Surrogate-model predictions

film of bcc Nb (110) on cubic V3Sb (110) by ML-estimated r2SCAN+rVV10 => work of separation 4.67 J/m²
P63/mmc Tc(0001) on Pnnm InS(010) by ML-estimated r2SCAN+rVV10 (remark: this method failed a lab check: work of separation) => work of separation 2.94 J/m²
film of cubic SrPd2 (100) on bct Pa (110) by ML-estimated r2SCAN+rVV10 => work of separation 3.43 J/m²
film of bcc K (110) on orthorhombic Cu3Ge (100) by ML-estimated r2SCAN+rVV10 => work of separation 1.05 J/m²